# Properties predicted by machine learning for known or invented materials (not first-principles results)

At the ML-r2SCAN+rVV10 level, melt-quenched amorphous Te51Se26Ta23 (remark: a learned potential made the glass) shows a Young's modulus E of 26.5 GPa.